According to ML-DFT-r2SCAN, Sc3SiSb4Pt2 (P4mm, No. 99) has a states at Fermi level of 0.38 per eV per atom.